Estimated by a model fitted to DFT

bulk 2H-WS2, In_W substitutional defect next to the F-on-S substitution / ML-estimated HSE06 (remark: shallow levels aren't counted) / 0/-1 ionization level above the VBM 0.02 eV
β-Ga2O3 (C2/m), single S atom replacing O and substitutional Mo on the Ga site side by side / surrogate HSE06 (remark: shallow levels aren't counted) / +6/+5 charge-state transition energy above the VBM 0.48 eV
zinc-blende BN, nearest-neighbour configuration of the Mg-on-B substitution and Y on the B sublattice / surrogate HSE06 (remark: shallow levels aren't counted) / 0/-1 level relative to the VBM 1.63 eV
Si-I, nearest-neighbour pair of one Pd atom in place of a host Si atom and a single Au atom replacing Si / surrogate HSE06 (remark: shallow levels aren't counted) / ε(-1/-2) above the valence band maximum 1.08 eV
InGaZnO4 (P2/m), Be interstitial paired with a Na atom at an interstitial site, an ordered alloy / surrogate HSE06 (remark: shallow levels aren't counted) / energy of the +3/+1 transition above the valence band top 2.95 eV
low quartz (SiO2), Se on O's site next to a vacancy of Si / ML-HSE06 (remark: shallow levels aren't counted) / location of ε(-1/-2) above the valence band edge 5.36 eV
hexagonal La2O3, Nb on La's site next to interstitial Fe / ML-predicted HSE06 (remark: shallow levels aren't counted) / position of the +5/+4 level above the VBM 1.28 eV
bulk 2H-MoS2, F substituting for S adjacent to one Se atom in place of a host S atom / ML-estimated HSE06 (remark: shallow levels aren't counted) / transition level above valence band (0/-1) 1.31 eV
rutile GeO2, nearest-neighbour configuration of one Cr atom in an interstitial position and a single F atom replacing O / ML-HSE06 (remark: shallow levels aren't counted) / ε(+1/0) above the valence band maximum 3.71 eV
4H-SiC (P63mc), Ge substituting for C directly beside a single Si vacancy / ML-predicted HSE06 (remark: shallow levels aren't counted) / transition level above valence band (+1/0) 0.72 eV
beta-Si3N4 (P63/m), Ag on Si's site next to interstitial Na / ML-HSE06 (remark: shallow levels aren't counted) / +1/0 charge-state transition energy above the VBM 0.36 eV
diamond-cubic Ge (Fd-3m), O interstitial beside Be replacing a Ge atom / surrogate HSE06 (remark: shallow levels aren't counted) / thermodynamic charge transition level (0/-2) from the valence band 0.03 eV
baddeleyite (ZrO2), nearest-neighbour pair of substitutional Te on the O site and the Nb-on-Zr substitution / estimated HSE06 (remark: shallow levels aren't counted) / +1/0 thermodynamic level (from VBM) 3.72 eV
bixbyite In2O3, beryllium on the indium site paired with a Fe_i interstitial / ML-predicted HSE06 (remark: shallow levels aren't counted) / ε(+3/+2) − E_V 0.55 eV
cassiterite (SnO2), substitutional Ga on the Sn sublattice paired with W in place of one Sn atom / surrogate HSE06 (remark: shallow levels aren't counted) / +1/0 ionization level above the VBM 2.7 eV
θ-Al2O3, single Li atom replacing Al and Hf at a site normally held by Al on neighbouring sites / estimated HSE06 (remark: shallow levels aren't counted) / location of ε(+1/0) above the valence band edge 0.66 eV